Estimates, from a fitted model

# ML-estimated second-order elastic constant C11 [GPa]
Sr$_{0.97}$Ca$_{0.03}$ 17.5
N$_{2}$Ta$_{9}$ 374
Os0.8Co0.2 (space group P63/mmc) 636
fluorine 6.3
LiNi2Ge 163
LiB 151
KCl$_{0.2}$Br$_{0.8}$ 36.2
Pd$_{0.98}$Au$_{0.02}$ 232
Sr3Ta2CoO9 248
In1.5Ga3.5Ge3 80
PbMg$_{0.29}$Nb$_{0.71}$O$_{3}$ 150
Y2ReO5 287
TbPt4Co 273
CuPd$_{3}$ 205
Br$_{3}$KNi (space group P6$_{3}$/mmc) 34.9
Ge$_{2}$LiRu 178
AuClO$_{22}$Sm$_{6}$Ti$_{6}$ 260
Mo$_{5}$Ti$_{4}$ (space group I4/mmm) 283
Cr$_{2}$F$_{9}$Rb$_{3}$ 69